Estimates, from a fitted model

For each compound: ML-estimated static relative permittivity; ML-estimated thermal conductivity λ [W/(m K)]; ML-estimated high-frequency dielectric constant; ML-estimated band-gap energy [eV]
KZn0.6Ni0.4F3: 6.9 3.66 2.10 6.21
YTi0.5Sn0.5TaO6: 23.2 2.10 4.46 3.66
IBr5: 5.6 0.58 5.3 1.95
NaEuPO4: 9.9 2.72 2.84 3.12
VMnLiSe4 (R-3): 11.0 1.55 7.8 0.84
CdSiN2: 10.8 14.3 4.96 3.15
LiMg0.89Zn0.11PO4 (Pnma): 7.2 2.88 2.59 7.99
BeLaSiO4(OH): 10.9 3.36 3.23 7.03
Rb2Si3SnS9: 9.1 0.89 4.35 2.93
Ta2BaSr3O9: 21.5 1.65 3.78 4.58
Cu6FeAs2Cl9: 7.5 0.96 4.83 2.16
YKS2O8: 7.7 2.47 2.68 7.58
NaCd1.47Sn0.53O4: 11.6 2.33 3.62 2.70
Ba2SbAg3O6: 11.3 1.63 4.18 2.45
ZnCsF3: 8.3 2.01 2.22 7.74
CuOsH4C4N2O4: 4.66 2.52 3.20 2.60